{"compound": "Pna21 LiB3O5(100) on R-3m CsICl2(01-12)", "method": "ML-r2SCAN+rVV10 with HSE06 band edges", "valence band offset ΔEv (positive if lower in CsICl₂) [eV]": -2.72}
{"compound": "hexagonal Na₃P(101̄0)/cubic GeTe(111)", "method": "ML-r2SCAN+rVV10 with HSE06 band edges", "valence band offset ΔEv (positive if lower in GeTe) [eV]": -0.81}
{"compound": "tetragonal CaMoO₄(001)/TiO₂(100) (P4₂/mnm)", "method": "ML-r2SCAN+rVV10 with HSE06 band edges", "valence band offset ΔEv (positive if lower in TiO₂) [eV]": -0.98}
{"compound": "tetragonal MgF₂(110)/tetragonal HfSiO₄(110)", "method": "ML-r2SCAN+rVV10 with HSE06 band edges", "valence band offset ΔEv (positive if lower in HfSiO₄) [eV]": -1.93}
{"compound": "trigonal SrMg₂N₂(0001)/cubic TlCl(110)", "method": "ML-r2SCAN+rVV10 with HSE06 band edges", "valence band offset ΔEv (positive if lower in TlCl) [eV]": 1.40}
{"compound": "trigonal MgBr₂(0001)/cubic Ag₂O(100)", "method": "ML-r2SCAN+rVV10 with HSE06 band edges", "valence band offset ΔEv (positive if lower in Ag₂O) [eV]": -3.14}
{"compound": "rhombohedral AlF₃(112̄0)/trigonal SiO₂(101̄1), lattice match 2", "method": "ML-r2SCAN+rVV10 with HSE06 band edges", "valence band offset ΔEv (positive if lower in SiO₂) [eV]": -2.87}
{"compound": "Pn-3m SiC2N4(110) on P42/mnm MgF2(110)", "method": "ML-r2SCAN+rVV10 with HSE06 band edges", "valence band offset ΔEv (positive if lower in MgF₂) [eV]": 3.69}
{"compound": "cubic Rb₂Se(110)/tetragonal SrAu₂O₄(112)", "method": "ML-r2SCAN+rVV10 with HSE06 band edges", "valence band offset ΔEv (positive if lower in SrAu₂O₄) [eV]": 0.71}
{"compound": "rhombohedral GaBO₃(101̄4)/cubic RbI(100)", "method": "ML-r2SCAN+rVV10 with HSE06 band edges", "valence band offset ΔEv (positive if lower in RbI) [eV]": -2.59}
{"compound": "cubic MgO(100)/rhombohedral Bi₂GeTe₄(0001)", "method": "ML-r2SCAN+rVV10 with HSE06 band edges", "valence band offset ΔEv (positive if lower in Bi₂GeTe₄) [eV]": -1.34}
{"compound": "tetragonal BaHBr(001)/La₄C₃(110) (I4̄3d)", "method": "ML-r2SCAN+rVV10 with HSE06 band edges", "valence band offset ΔEv (positive if lower in La₄C₃) [eV]": -3.41}